Machine-learning estimates, not calculations

When P63/mcm Ti5Si3(10-10) on Pna21 LiB3O5(100) is calculated with estimated r2SCAN+rVV10 (remark: this method failed a lab check: work of separation), the work of separation is 1.4 J/m². We ran estimated r2SCAN+rVV10 on tetragonal V₈N(100) on top of rhombohedral PdCoO₂(011̄2) and found that its work of separation is 4.4 J/m².